Surrogate-model predictions for possibly hypothetical materials (not simulated directly):

## monoclinic Mg2TaN3 (space group C2/m), carbon on the nitrogen site
ML-HSE06 hybrid DFT results
remark: further charges may be stable
(1+/0) CTL above the VBM: 0.19 eV

## triclinic BiNbO4 (bismuth niobate) (space group P-1), chlorine on the oxygen site
ML-r²SCAN with HSE06 band edges results
remark: further charges may be stable
(1+/0) CTL above the VBM: 3.18 eV

## orthorhombic MgZn2O3 (space group Imm2), fluorine on the oxygen site
ML-HSE06 hybrid DFT results
remark: further charges may be stable
(1+/0) CTL above the VBM: 3.21 eV

## HgCdO2 (space group R-3m), I on O's site
ML-r²SCAN with HSE06 band edges results
remark: further charges may be stable
(1+/0) CTL above the VBM: 1.79 eV

## tetragonal Ag2BeGeSe4 (space group I-4), antimony on the germanium site
ML-HSE06 hybrid DFT results
remark: further charges may be stable
(1+/0) CTL above the VBM: 1.04 eV

## tetragonal SrCaAlTaO6 (space group I-4), nitrogen on the oxygen site
ML-HSE06 hybrid DFT results
remark: further charges may be stable
(1+/0) CTL above the VBM: 1.66 eV

## TiPtGe (space group F-43m), Sb on Ge's site
ML-DD-RSH-CAM results
remark: further charges may be stable
(1+/0) CTL above the VBM: 1.48 eV

## triclinic ZnFe3ON3 (space group P1), hydrogen in an interstitial position
ML-r²SCAN with HSE06 band edges results
remark: further charges may be stable
(1+/0) CTL above the VBM: 1.80 eV

## cubic SiGe (space group F-43m), oxygen on the germanium site
ML-HSE06 hybrid DFT results
remark: further charges may be stable
(1+/0) CTL above the VBM: 0.19 eV

## Ba2InNbO6 (space group Fm-3m), K on Ba's site
ML-HSE06 hybrid DFT results
remark: further charges may be stable
(1+/0) CTL above the VBM: 0.41 eV

## monoclinic CoAlO3 (space group C2/m), boron on the aluminum site
ML-DD-RSH-CAM results
remark: further charges may be stable
(1+/0) CTL above the VBM: 1.38 eV

## orthorhombic Li2MgBr4 (space group Cmmm), titanium on the lithium site
ML-r²SCAN with HSE06 band edges results
remark: further charges may be stable
(1+/0) CTL above the VBM: 3.83 eV

## hexagonal WPbSe2S2 (space group P-6m2), chlorine on the sulfur site
ML-HSE06 hybrid DFT results
remark: further charges may be stable
(1+/0) CTL above the VBM: 0.89 eV

## Ga4PtO8 (space group C2/m), Si on Ga's site
ML-HSE06 hybrid DFT results
remark: further charges may be stable
(1+/0) CTL above the VBM: 2.83 eV

## BaMg5Bi4 (space group P-3m1), B on Mg's site
ML-r²SCAN+rVV10 with HSE06 band edges results
remark: further charges may be stable
(1+/0) CTL above the VBM: 0.44 eV

## cubic SrSiO3 (strontium metasilicate) (space group Pm-3m), scandium on the strontium site
ML-HSE06 hybrid DFT results
remark: further charges may be stable
(1+/0) CTL above the VBM: 4.61 eV

## orthorhombic VBO4 (space group C2221), boron vacancy
ML-r²SCAN with HSE06 band edges results
remark: further charges may be stable
(1+/0) CTL above the VBM: 1.46 eV

## orthorhombic CuSi2P3 (space group Cmc21), phosphorus self-interstitial
ML-HSE06 hybrid DFT results
remark: further charges may be stable
(1+/0) CTL above the VBM: 0.52 eV

## monoclinic La2CuS4 (space group P21), hydrogen in an interstitial position
ML-r²SCAN with HSE06 band edges results
remark: further charges may be stable
(1+/0) CTL above the VBM: 1.21 eV

## orthorhombic Y2OS2 (space group Pnma), oxygen vacancy
ML-HSE06 hybrid DFT results
remark: further charges may be stable
(1+/0) CTL above the VBM: 2.47 eV

## La2W2O9 (space group P-1), Cl on O's site
ML-r²SCAN with HSE06 band edges results
remark: further charges may be stable
(1+/0) CTL above the VBM: 3.64 eV

## rhombohedral BS (boron monosulfide) (space group R-3m), hydrogen in an interstitial position
ML-r²SCAN+rVV10 with HSE06 band edges results
remark: further charges may be stable
(1+/0) CTL above the VBM: 1.47 eV

## Rb2CeNi3S6 (space group Fmmm), Ce on S's site
ML-r²SCAN with HSE06 band edges results
remark: further charges may be stable
(1+/0) CTL above the VBM: 1.45 eV

## Lu2WO6 (space group P212121), F on O's site
ML-r²SCAN with HSE06 band edges results
remark: further charges may be stable
(1+/0) CTL above the VBM: 3.95 eV

## rhombohedral AgTaO3 (silver tantalate) (space group R-3c), selenium on the oxygen site
ML-HSE06 hybrid DFT results
remark: further charges may be stable
(1+/0) CTL above the VBM: 1.13 eV

## monoclinic Lu14Ti5Zn7Ga4O44 (space group P21), oxygen vacancy
ML-r²SCAN with HSE06 band edges results
remark: further charges may be stable
(1+/0) CTL above the VBM: 3.56 eV

## tetragonal CuGa3As2Te2 (space group P-4m2), iron on the gallium site
ML-DD-RSH-CAM results
remark: further charges may be stable
(1+/0) CTL above the VBM: 0.01 eV

## Sc4As2O9 (space group P1), Sc vacancy
ML-r²SCAN with HSE06 band edges results
remark: further charges may be stable
(1+/0) CTL above the VBM: 0.91 eV

## cubic TiGeO4 (space group F-43m), oxygen self-interstitial
ML-HSE06 hybrid DFT results
remark: further charges may be stable
(1+/0) CTL above the VBM: 1.14 eV

## Li8N2Te (space group I41md), C on N's site
ML-r²SCAN with HSE06 band edges results
remark: further charges may be stable
(1+/0) CTL above the VBM: 0.80 eV

## monoclinic NOF3 (trifluoramine oxide) (space group P21/c), hydrogen in an interstitial position
ML-DD-RSH-CAM results
remark: further charges may be stable
(1+/0) CTL above the VBM: 6.56 eV

## monoclinic Ca4SiGe4Te7As10P2 (space group C2), phosphorus antisite on the germanium site
ML-r²SCAN with HSE06 band edges results
remark: further charges may be stable
(1+/0) CTL above the VBM: 1.14 eV